These calculated values have been blurred a little, so none is exact

According to approximate r2SCAN, Ag atom at an interstitial site, q = 0 in polar orthorhombic HfO2 (unpaired electrons: 1) has a diffusion barrier (along [0 0 1]) of 0.97 eV.